ML estimates for materials that may not exist (not calculations)

According to ML-r²SCAN+rVV10, CuAu(101) on LiGaO2(100) (β-NaFeO2 structure) (remark: this method failed a lab check) has a work of separation of 1.48 J/m².
At the ML-r2SCAN meta-GGA level, the crystalline Cu3AgN4/a-ZrO2 interface, interfacial oxygen 7 nm⁻² (remark: a learned potential made the glass) shows a unrelaxed work of separation of 2.79 J/m².
At the ML-r2SCAN meta-GGA level, a (0001) slab of Mg$_{6}$Mn$_{3}$In$_{29}$Mo$_{2}$ (R$\bar{3}$m, No. 166) shows a work function of 4.00 eV.
At the ML-r²SCAN+U+rVV10 and HSE06 level, V2Ni3MoO12 (P-4) shows an electronic permittivity of 4.84.
According to ML-r²SCAN with HSE06's shift, amorphous Te-Se-S-Ge (23 at.% Se, 22 at.% S and 17 at.% Ge, balance Te) (remark: a learned potential made the glass; this method failed a lab check) has an estimated Tauc gap of 1.02 eV.
At the ML-HSE06 hybrid DFT level, Rh$_{3}$PtSe$_{8}$ (R$\bar{3}$m, No. 166) shows an estimated band gap of 0.00 eV.
At the ML-HSE06 with spin-orbit coupling where it matters, averaged at 300 K, over all directions level, SrLa$_{2}$Te$_{4}$ (I$\bar{4}$2d, No. 122) (carriers: holes) shows a mean hole mass in HSE06 of 0.60 mₑ.
According to ML-GW (G0W0 from r²SCAN), Cs$_{3}$BaLi$_{3}$Sb$_{3}$Se$_{10}$ (P$\bar{1}$, No. 2) has an estimated band gap of 2.58 eV.
According to ML-r2SCAN meta-GGA, barium metatantalate (Amm2, No. 38) (remark: without LO-TO splitting) has a highest zone-center phonon frequency of 873 cm-1.
At the ML-r²SCAN+rVV10 with HSE06 band edges level, Cmce LaOS(110) on R-3m Bi2Te3(0001) shows a valence offset (film less substrate) of 0.87 eV.
According to ML-r²SCAN+rVV10, amorphous aluminum silicon boron oxide (Si/(Al+Si+B) = 0.31, B/(Al+Si+B) = 0.05) (remark: a learned potential made the glass) has a density of 2.78 g/cm³.
According to ML-r2SCAN meta-GGA, BaPdZn2 (R-3m) has a shear modulus of 16.5 GPa.
At the ML-r²SCAN with HSE06 band edges level, La on Hg's site in Te2HgIn2S5 (Cm) (remark: further charges may be stable) shows a transition level above valence band (+1/0) of 1.20 eV.
At the ML-r2SCAN meta-GGA level, Ru$_{2}$B$_{3}$ on top of β-Ga$_{2}$O$_{3}$(001) shows an interface energy of 1.27 J/m².
According to ML-r²SCAN with HSE06 band edges, TiGe$_{2}$ on top of AlN(000$\bar{1}$) (remark: this method failed a lab check) has an electron barrier of 2.39 eV.
According to ML-r2SCAN meta-GGA, Ag$_{17}$In$_{9}$ (Cm, No. 8) has an estimated band gap of 0.00 eV.